Surrogate-model predictions for known or invented materials

Q: What does ML-r2SCAN+rVV10 with HSE06 band edges give for KDyS2(10-14) [R-3m]/CuInSe2(110) [I-42d] (remark: 4f levels left out)?
A: The Ev(KDyS2) - Ev(CuInSe2) is -1.16 eV.

Q: What does ML-r2SCAN+rVV10 give for a (100) slab of MgSm2GaSe (P4/mmm, No. 123)?
A: The surface energy σ is 0.96 J m-2.

Q: What does an ML model of a dielectric-dependent hybrid with spin–orbit coupling give for the SrSn0.25Ti0.75O3/LaGa0.25Sc0.75O3 heterojunction grown on KTaO3(001) (remark: this method failed a lab check)?
A: The Ec(LaGa0.25Sc0.75O3) - Ec(SrSn0.25Ti0.75O3) is 2.71 eV.

Task: estimate the ML-r²SCAN result for TlY(AcO3)2 (R-3, No. 148).
Answer: hole effective mass 1.48 mₑ